Estimates, from a fitted model

Columns: ML-estimated heat of formation [eV/atom]; ML-estimated fusion temperature [kelvins]
Sm2RuF10, -3.4 1100
SrGa9Ni2, -0.36 930
Zr3Ni, -0.30 1400
Eu2GeLa2O8, -3.3 2100
YbSCl [R-3m], -2.4 1400
V4MoO13, -2.2 1000
CuCl3, -0.59 390
Li2N2, -0.33 860
PrCO2, -2.5 1700
CoZrO3, -2.7 2000
Sr4Ta3Al3O16, -3.4 2100
ScCo2Ge, -0.61 1700
Co0.95Cd0.05Cl2, -1.1 860
Cs3YO3, -2.3 1100
germanous oxide, -1.4 1000
HfP2O7, -3.0 1900